# Values estimated by a neural network for known or invented materials (not calculations)

Formula, Method, Remark, Electron tunneling barrier [eV]
gallium antimonide–Ta0.6Dy0.4O2.1 interface, ML-r2SCAN with hybrid band edges, a learned potential made the glass; this method failed a lab check; 4f levels left out, 1.76
amorphous Hf0.8Ba0.2O1.1N0.47 on Si, ML-r2SCAN with hybrid band edges, a learned potential made the glass; this method failed a lab check, 1.23